Estimated by a model fitted to DFT

Within ML-HSE06, the Ga_Si-Re_Si pair in 4H-SiC (P63mc) is found to have a binding energy for E_F pinned at mid-gap of 0.58 eV.

Within ML-estimated HSE06, a Hf vacancy complexed with the vanadium interstitial in baddeleyite-type hafnium(IV) oxide is found to have a binding energy (positive if they attract) (v_Hf(-2) + vanadium_i(+3) → v_Hf–vanadium_i(+1)) of 4.8 eV.

N replacing a Ge atom next to Pd substituting for Ge in diamond-cubic Ge (Fd-3m) was studied in ML-estimated HSE06, where its binding energy, neutral complex from neutral partners equals 1.32 eV.

Within surrogate HSE06, the 1NN complex of a single C atom replacing Hf with Zn occupying one Hf site in HfSiO4 (I41/amd) (remark: shallow levels aren't counted) is found to have a -1/-2 ionization level above the VBM of 1.61 eV.

The Fe_Ga-Ga_As complex in zinc-blende GaAs was studied in ML-HSE06 (remark: shallow levels aren't counted), where its -1/-2 level relative to the VBM equals 1.05 eV.

The nearest-neighbour configuration of As on the In sublattice and Hf occupying one Zn site in crystalline InGaZnO4, with Ga and Zn ordered in rows was studied in ML-HSE06, where its binding energy with the Fermi level at the conduction band's bottom equals 0.32 eV.

Within estimated HSE06, the 1NN complex of substitutional C on the O site with the F-on-O substitution in theta-Al2O3 is found to have a binding energy for all-neutral constituents of 3.53 eV.

Within ML-HSE06, the nearest-neighbour pair of the Cu interstitial and substitutional In on the La site in hexagonal La2O3 (P-3m1) is found to have an energy lowering upon pairing, In_La(0) + Cu_i(+2) → In_La–Cu_i(+2) of 0.55 eV.

The Hf_Ga-Mn_Ga complex in hexagonal GaN was studied in ML-HSE06 (remark: shallow levels aren't counted), where its thermodynamic +1/0 level above the valence band equals 1.2 eV.

Within estimated HSE06, one Li atom in place of a host Al atom paired with interstitial Cr at nearest-neighbour distance in wurtzite AlN is found to have a binding energy of the complex formed via Li_Al(-2) + Cr_i(+1) → Li_Al–Cr_i(-1) of 2.05 eV.

Within ML-predicted HSE06, Cd occupying one Ge site and substitutional Sr on the Ge site on neighbouring sites in rutile GeO2 (remark: shallow levels aren't counted) is found to have a ε(+1/0) above the valence band maximum of 0.34 eV.

Copper substituting for molybdenum next to phosphorus substituting for sulfur in 2H-MoS2 was studied in ML-HSE06 (remark: shallow levels aren't counted), where its 0/-1 thermodynamic level (from VBM) equals 0.21 eV.

The nearest-neighbour configuration of Ge substituting for Hf and Cu on the Hf sublattice in Hf0.5Zr0.5O2 in hafnia's polar orthorhombic form, with Hf and Zr in alternate (001) planes was studied in ML-HSE06, where its binding energy for Cu_Hf(0) + Ge_Hf(+1) → Cu_Hf–Ge_Hf(+1) equals 0.62 eV.

The Be_i-Ni_i complex in bixbyite In2O3 (Ia-3) was studied in ML-estimated HSE06, where its association energy for Be_i(+2) + Ni_i(+2) → Be_i–Ni_i(+4) equals -1.32 eV.

Within ML-HSE06, a nearest-neighbor pair of S replacing an O atom and a Ca_Zn substitution in zincite (ZnO) is found to have an energy lowering upon pairing, Ca_Zn(0) + S_O(+2) + h⁺ → Ca_Zn–S_O(+3) of 0.14 eV.

Within ML-predicted HSE06, a Be atom occupying a Zr site paired with substitutional Sr on the Zr sublattice in m-ZrO2 is found to have a charge-conserving binding energy for Be_Zr(-2) + Sr_Zr(-2) → Be_Zr–Sr_Zr(-4) of -0.06 eV.